Surrogate-model predictions

| Formula | System | Method | Remark | Result |
|---|---|---|---|---|
| 4H-SiC | Sn_i^+1 | ML-estimated r2SCAN | - | migration barrier 3.19 eV |
| baddeleyite-type HfO2 | one Cr atom in an interstitial position paired with the Ti-on-Hf substitution at nearest-neighbour distance | estimated HSE06 | - | reaction energy gain for Ti_Hf(-1) + Cr_i(+1) → Ti_Hf–Cr_i(0) 0.9 eV |
| α-Al2O3 | B on Al's site next to Cl on O's site | estimated HSE06 | - | fixed-charge binding energy (q = +3) 0.55 eV |
| silicon | one Bi atom in place of a host Si atom adjacent to a single Fe interstitial | surrogate HSE06 | - | energy lowering upon pairing, Bi_Si(+1) + Fe_i(+1) → Bi_Si–Fe_i(+2) -0.37 eV |
| baddeleyite (ZrO2) | As at an O site paired with an extra, interstitial Cu atom | ML-HSE06 | shallow levels aren't counted | thermodynamic charge transition level (+7/+6) from the valence band 1.25 eV |
| wurtzite GaN | Hf substituting for Ga paired with W substituting for Ga | surrogate HSE06 | - | reaction energy gain for Hf_Ga(+1) + W_Ga(0) → Hf_Ga–W_Ga(+1) 0.29 eV |
| wurtzite AlN | Al interstitial and Ca substituting for Al side by side | estimated HSE06 | shallow levels aren't counted | location of ε(+2/0) above the valence band edge 4.41 eV |